Estimates, from a fitted model

For each compound: ML-estimated highest Γ-point phonon frequency [cm⁻¹]; ML-estimated volume per atom [Å³]
K2NiGeO4, 820 15.8
orthorhombic SbFeBr3 (Pnma), 245 29
Na2PdSe2, 239 23
LiBr0.7F0.3, 266 17.0
Mg2InSbO6, 708 11.1
Sm6Co3WO15, 738 12.7
CaO2, 897 12.2
Al0.12Ga0.38In0.5As, 354 25
ClFO, 1035 16.7
VFeO3, 675 10.1
Ba2Ce4ZnSO12, 874 15.1
Ca4MgRu2O9, 706 12.2
CsOC2, 2194 22
TaBrO, 627 18.8
SrNaFeO3, 641 13.7
Pb2AlSbO6, 764 12.3